monoclinic NbCoO3F (P21/m, monoclinic) by ML-r²SCAN+U → modulus of rigidity (G) 47.8 GPa
a-AlYCaOxNy (Al:Y:Ca = 68:18:14, O:N = 83:17) by ML-r²SCAN+rVV10 (remark: a learned potential made the glass) → volumetric mass density 3.48 g/cm^3
orthorhombic PtGeSe (Pca21, orthorhombic), interstitial H (H_i) by ML-HSE (remark: further charges may be stable) → trap level Et − Ev (+1/0) 0.83 eV
amorphous La52As44Y4 oxynitride with 20% N by ML-r²SCAN (remark: a learned potential made the glass) → ΔEf -2.59 eV per atom
tetragonal In7Cd2Ag4Li6AsSe4O16 (I-4, tetragonal) by ML-DD-r²SCANH with spin-orbit coupling → estimated band gap Eg 1.75 eV
monoclinic Ga5Sb4P (Cc, monoclinic) by ML-r²SCAN+rVV10 → E_f -0.24 eV per atom
tetragonal La2CaSiN (P4/mmm, tetragonal) by ML-r²SCAN → Drude plasma energy ħΩ_p 3.34 eV
orthorhombic Zn15Nb16Ti6Ge5 (Cmmm, orthorhombic), (001) surface by ML-r²SCAN → surface formation energy 1.90 J m⁻²
tetragonal Ga4GeSb2Te (I-42m, tetragonal), Cr atom occupying a Ga lattice site (Cr_Ga) by ML-r²SCAN+rVV10 with HSE06 band edges (remark: further charges may be stable) → acceptor ionization energy (0/-1) 0.46 eV
amorphous Ge50Sb15Te17Se18 by ML-r²SCAN+rVV10 (remark: a learned potential made the glass) → energy of formation 0.04 eV per atom
trigonal Hf5HgSr24O36 (P-3, trigonal) by ML-r²SCAN0 → E_f -3.09 eV per atom
monoclinic Ru6Ir3SnNi2Nb (P2, monoclinic), (100) surface by ML-r²SCAN → r²SCAN ΔE_ads(O) -0.51 eV
Mn2Ta2O7 (C2/m) by ML-r²SCAN+U → E_f -2.72 eV per atom
orthorhombic Nb3Pt2 (Fmmm, orthorhombic) by ML-r²SCAN → K0 231 GPa
LiSr4HgAs2Se2 (Pmmn), neutral Se vacancy, Se-rich by ML-HSE → formation energy E_f 4.58 eV
a-Ta0.89Bi0.11O2.39 by ML-r²SCAN+rVV10 (remark: a learned potential made the glass) → volumetric mass density 7.69 g/cm^3